Task: estimate the ML-r2SCAN with HSE06 band edges result for Li on Sr's site in Sr2CaMoO6 (space group P21/c) (remark: further charges may be stable).
Answer: (0/−1) thermodynamic transition level above the valence band edge 1.29 eV

Task: estimate the ML-DD-RSH-CAM result for H in an interstitial position in orthorhombic MoCu2O4 (space group Fddd, No. 70) (remark: further charges may be stable).
Answer: (0/−1) thermodynamic transition level above the valence band edge 2.62 eV

Q: What does ML-DD-RSH-CAM give for Mg on Sc's site in Sc2W3O12 (space group Pbcn) (remark: further charges may be stable)?
A: The (0/−1) thermodynamic transition level above the valence band edge is 2.40 eV.

Q: What does ML-r2SCAN with HSE06 band edges give for Mn on Al's site in Al4SiO8 (space group C2/m) (remark: further charges may be stable)?
A: The (0/−1) thermodynamic transition level above the valence band edge is 3.58 eV.

Q: What does ML-HSE06 give for Pt on S's site in HgZnS2 (space group I-42d) (remark: further charges may be stable)?
A: The (0/−1) thermodynamic transition level above the valence band edge is 1.33 eV.

Task: estimate the ML-HSE06 result for a native O interstitial in trigonal Ba2TeO3 (space group P-3, No. 147) (remark: further charges may be stable).
Answer: (0/−1) thermodynamic transition level above the valence band edge 1.17 eV

Q: What does ML-r2SCAN with HSE06 band edges give for Li on Zn's site in ZnSe (space group F-43m) (remark: further charges may be stable)?
A: The (0/−1) thermodynamic transition level above the valence band edge is 0.13 eV.

Q: What does ML-HSE06 give for a substitutional Co impurity at the Cd site in tetragonal Sn2CdBeAs4 (space group I-4, No. 82) (remark: further charges may be stable)?
A: The (0/−1) thermodynamic transition level above the valence band edge is 0.76 eV.

Q: What does ML-r2SCAN with HSE06 band edges give for a substitutional N impurity at the O site in cubic Ga2Na7O13 (space group P-43m, No. 215) (remark: further charges may be stable)?
A: The (0/−1) thermodynamic transition level above the valence band edge is 2.76 eV.

Q: What does ML-HSE06 give for a substitutional Ge impurity at the In site in rhombohedral ordered InAs0.5P0.5 (space group R3m, No. 160) (remark: further charges may be stable)?
A: The (0/−1) thermodynamic transition level above the valence band edge is 1.24 eV.

Task: estimate the ML-r2SCAN with HSE06 band edges result for a substitutional Sb impurity at the Se site in triclinic SnK2Se3 (space group P-1, No. 2) (remark: further charges may be stable).
Answer: (0/−1) thermodynamic transition level above the valence band edge 1.58 eV

Q: What does ML-r2SCAN with HSE06 band edges give for a substitutional Hf impurity at the Zr site in monoclinic Zr2La2O7 (space group C2/m, No. 12) (remark: further charges may be stable)?
A: The (0/−1) thermodynamic transition level above the valence band edge is 5.66 eV.